Predictions of a model fitted to DFT for known or invented materials (not first-principles results)

Ca$_3$LaC$_2$N$_4$F$_5$ (Cm), calcium vacancy diffusion, ion charge: 2, path: the easiest | ML-r2SCAN on a learned potential's paths | activation barrier for hopping: 0.9 eV
LaVO$_4$ (010) [P2$_1$/c] on SnO$_2$ (110) [P4$_2$/mnm], fit 2 | ML-r2SCAN+rVV10 with HSE06 band edges | valence band lineup (LaVO$_4$ measured from SnO$_2$): -0.4 eV